Rough figures, taken from calculations and perturbed at random

bixbyite In2O3, Mo_In-H_i pair by approximate HSE06 -> +4/+3 level below the conduction band minimum 1 eV
orthorhombic Si2N2O, complex of fluorine at an oxygen site and a vacancy on the nitrogen site by approximate HSE06 (remark: F_O–v_N can rearrange into a lower defect) -> E_C − ε(-1/-2) 1.64 eV